Values estimated by a neural network for known or invented materials (not calculations)

[ML-r²SCAN+rVV10] Li2Hg4SbBr7 [I4/mmm, no. 139]: effective mass (holes) = 0.5 m_0
[ML-r2SCAN] crystalline NbRhN2 on amorphous Al2O3 (remark: a learned potential made the glass; this method failed a lab check): effective work function (EWF) = 4.0 eV
[ML-r2SCAN] CsLa2AgSe4 [Cmcm, no. 63]: bulk elastic modulus = 40 GPa
[ML-r²SCAN with HSE06's shift] Ge10Se69Si21 glass (remark: a learned potential made the glass; this method failed a lab check): estimated Tauc bandgap Eg = 1.9 eV
[ML-r²SCAN and HSE06] Sr9Be15MoP6S40 [I-42m]: ε∞ = 4.7
[ML-r2SCAN] Y2ScO4 [I4/mmm, no. 139], V_Sc× defect, Sc-rich regime: defect formation enthalpy ΔHf = 1.3 eV
[ML-r²SCAN with HSE06's shift] La0.52Al0.26Pb0.22O1.39 glass (remark: a learned potential made the glass; this method failed a lab check): estimated Tauc bandgap Eg = 3.4 eV
[ML-r2SCAN] Ru2As3 [P-3, no. 147]: plasma frequency ωp = 2.0 eV
[ML-r²SCAN+rVV10] C [P63/mmc, no. 194], dilute Cr dopant: solution energy E_sol (elemental solute reference) = 5.0 eV
[ML-r²SCAN+rVV10] YOCl [R-3m], (0001) surface: γ_surf = 0.1 J m-2
[ML-r²SCAN+rVV10] CaY2ZrS6 [C2/m, no. 12] (remark: without LO-TO splitting): highest optical phonon frequency at Γ = 329 cm⁻¹
[ML-r²SCAN on a learned potential's paths] V4PS8 [R3m], S migration by the vacancy mechanism, path: the easiest: migration energy barrier = 1.1 eV
[ML-r²SCAN with HSE06 band edges] Zr3Au/AlGaN2(10-10) Schottky junction (remark: this method failed a lab check): Schottky barrier height for electrons = 1.5 eV
[ML-r²SCAN+rVV10 with HSE06 band edges] Co(0001)/BeAl2O4(100) (olivine structure): Schottky barrier height for electrons = 5.1 eV
[ML-r2SCAN] Y2Ir3 [Cmcm, no. 63]: bulk elastic modulus = 155 GPa
[ML-r2SCAN] crystalline MoNbC2–HfO2 interface, with 2 interfacial O atoms per nm² (remark: a learned potential made the glass; this method failed a lab check): effective work function (EWF) = 5.2 eV